ML-HSE06 + spin-orbit coupling gives the InxAl1−xP (x = 0.875)/AlxGa1−xAs (x = 0.4375) heterojunction (substrate: InP(001)) (remark: this method failed a lab check) a hole barrier from the first layer into the second of -0.42 eV.